Properties predicted by machine learning (not calculations):

ML-r2SCAN meta-GGA run on Au2PdZn4Ta6Zr4 (space group P3m1) finished: mass density = 12.0 g/cm3